# Predictions of a model fitted to DFT for possibly hypothetical materials (not simulated directly)

With ML-r2SCAN+rVV10 with HSE06 band edges, we obtain for orthorhombic PtF4 (010) with a rhombohedral CdCl2 (0001) overlayer a valence band offset ΔEv (positive if lower in PtF4) of 1.17 eV.